We used a machine-learned model to estimate what the named method would give for every value below; these are not calculations or measurements. Some random noise has been added.

Within ML-DFT-HSE06, the pair binding energy (neutral defects, > 0 is attractive) for a B–vacancy defect pair (B_i–V_O) in ferroelectric orthorhombic hafnium(IV) oxide comes to 1.2 eV.
With ML-DFT-HSE06, the binding energy (positive if they attract) (between neutral defects) for the gallium-chromium pair (Ga_Ge–Cr_i) in zincblende Si0.5Ge0.5 (F-43m, #216, ordered alloy) is 1.7 eV.
Within the ML-DFT-r2SCAN approximation, the segregation energy (dopant energy at the best interface site minus that inside the semiconductor) for the P-on-Si substitution placed at the YGa6-on-Si(001) interface (remark: an idealized interface) takes the value -1.17 eV.
The ML-DFT-HSE06 functional places the binding energy (positive if they attract) (between neutral defects) for hafnium at an interstitial site adjacent to zinc at an interstitial site (Hf_i–Zn_i) in zinc-blende Si0.5Ge0.5 (an ordered alloy) at 1.30 eV.
Result for Zn on Al's site next to interstitial S in zinc-blende AlAs (F-43m), ML-DFT-HSE06 level, pairing energy (neutral defects, > 0 is attractive): 0.8 eV.
As for a pair made of a Te-on-O substitution and a vanadium interstitial in hexagonal La2O3 (P-3m1, #164), the binding energy E_b for neutral defects (positive means attraction) with ML-DFT-HSE06 comes out at 0.2 eV.
Using ML-DFT-r2SCAN, we find that the best-site segregation energy for the Ag_i defect placed at the Ru-on-Si(111) interface (remark: an idealized interface) is -1.8 eV.
With exchange and correlation described by ML-DFT-r2SCAN, the interface segregation energy (lowest-energy interface site minus semiconductor bulk site) for a single B interstitial at the plane of contact between Hf5Ge3 (Mn5Si3 type) and Si(001) (remark: an idealized interface) is about -3.5 eV.
